Approximate values from a learned model for possibly hypothetical materials (not calculations):

formula	symmetry	method	remark	result
Li₂FeF₄	No. 47	ML-r2SCAN+U	-	effective hole mass 31.0 m_0
CaZr0.5Ge0.5O3/PbGeO3 on La0.5Y0.5ScO3(001)	-	an ML model of a dielectric-dependent hybrid+SOC	this method failed a lab check	band offset VBM(CaZr₀.₅Ge₀.₅O₃) − VBM(PbGeO₃) -1.27 eV
amorphous Al54La30Ti16 oxide	-	ML-r²SCAN	a learned potential made the glass	formation energy per atom -3.33 eV atom⁻¹
AlAs₁₋ₓSbₓ (x = 0.5625)/Hg₀.₁₂₅Mg₀.₈₇₅S₀.₅₆₂₅Se₀.₄₃₇₅ heterojunction, strained to InP (001)	-	ML-HSE06+SOC	this method failed a lab check	band offset CBM(Hg₀.₁₂₅Mg₀.₈₇₅S₀.₅₆₂₅Se₀.₄₃₇₅) − CBM(AlAs₀.₄₃₇₅Sb₀.₅₆₂₅) -0.47 eV